Estimates only: a machine-learned model predicted what each named method would give, and no value below is a calculation or measurement. Some random noise has been added.

If you need the pair binding energy for one Cr atom in an interstitial position and W at an interstitial site side by side in α-Al2O3 (remark: all defects neutral), ML-HSE06 gives -0.45 eV.
The entry for Ag on the Cu sublattice adjacent to the V_Cu defect in Cu2O (Pn-3m) records the ML-HSE06 defect-pair binding energy (all species neutral, positive for attraction) as about 0.0 eV.
The short answer is that the ML-HSE06 binding energy (cost of moving the two defects far apart, all species neutral) for a single Cl interstitial as a nearest neighbour of the Mo-on-Sn substitution in SnO2 is 1.76 eV.
For O at a site normally held by Mo immediately neighbouring the Al-on-Te substitution in monolayer MoTe2, the defect binding energy (pair and separate parts all uncharged, positive means bound) at the ML-HSE06 level of theory is about 3.3 eV.
At the ML-HSE06 level, the pairwise binding energy for one Mg atom in place of a host Zn atom in the first coordination shell of one Ti atom in an interstitial position in zinc-blende ZnTe (remark: all defects neutral) is 0.6 eV.
ML-HSE06 puts the pairwise binding energy for an interstitial Mo atom immediately neighbouring an extra Pd atom between lattice sites in 3C-SiC (remark: all defects neutral) at 3.1 eV.
The ML-HSE06 prediction for the pair binding energy (energy of the isolated neutral defects minus that of the neutral pair) of an interstitial Ti atom as a nearest neighbour of the Ni interstitial in tetragonal SrTiO3 is about 0.7 eV.
